Estimates for ideal, clean interfaces

| Formula | Theory | Remark | Work of separation [J/m²] |
|---|---|---|---|
| LaRh(010)/RbHoSe2(11-20) interface | ML-estimated r2SCAN+rVV10 | this method failed a lab check: work of separation | 1 |